Calculated results with some random noise added

Formula & Symmetry & System & Functional & Remark & Result \\
\hline
Al2O3 & R-3c & Zr migration by the interstitial mechanism, corundum, charge +4 & approximate r²SCAN & 2 of the search's elastic bands or relaxations gave no result, which could hide a lower path & three-dimensional migration energy 4.51 eV \\
zinc telluride & - & interstitial Mn (Mnᵢ) diffusion, q=+1, unpaired electrons: 4 & approximate r²SCAN & - & three-dimensional migration energy 0.52 eV \\
InGaAs₂ & P4̄m2 & interstitial Al (Alᵢ) diffusion, ordered zinc-blende, q=+3 & approximate r²SCAN & - & migration energy barrier E_m parallel to the (0 0 1) plane 0.7 eV \\
cobalt metal & P6₃/mmc & diffusion of Co-site vanadium via Co vacancies, hcp & approximate r²SCAN & - & three-dimensional migration energy 0.89 eV \\
BAs & F-43m & S migration by the vacancy mechanism, zinc-blende, on As's site, paired with a vacancy of As, charge 0 & approximate r²SCAN & In r2SCAN the search met a form with two or more host atoms on other elements' sites, 4.0 eV under the path's top; The program warned of excitonic_instability at the lowest form or on the highest hop, so an electronic state may not be the lowest; At the highest saddle the closed shell isn't the lowest electronic state & three-dimensional migration energy 6.19 eV \\
magnesium monoxide & - & interstitial Co (Coᵢ) diffusion, q=+1, unpaired electrons: 2 & approximate r²SCAN & - & three-dimensional migration energy 0.16 eV \\
hafnium(IV) silicate & I4₁/amd & interstitial K (Kᵢ) diffusion, zircon-type, q=+1 & approximate r²SCAN & - & migration energy along [0 0 1] 0.09 eV \\
tin(IV) oxide & P4₂/mnm & interstitial Mn (Mnᵢ) diffusion, rutile, q=+3, unpaired electrons: 4 & approximate r²SCAN & - & migration energy along [0 0 1] 0.33 eV \\